Properties predicted by machine learning for materials that may not exist (not first-principles results):

Ag migration by the interstitial mechanism in Dy3AgGeS7 (P63) (charge: 1, path: the easiest) was studied in ML-r2SCAN on a learned potential's paths, where its migration barrier equals 0.22 eV.
P212121 BaGeO3(001) on F-43m GaAs(111)B was studied in ML-r2SCAN+rVV10 (remark: this method failed a lab check), where its work of separation equals 0.82 J/m².
Within ML-r2SCAN, Pd₂PtAl₆ (P-3m1) is found to have a formation energy of -0.74 eV/atom.
Within ML-r2SCAN+rVV10, BL MgB₂Se₆ (remark: this method failed a lab check) is found to have a work of separation of 0.264 J/m².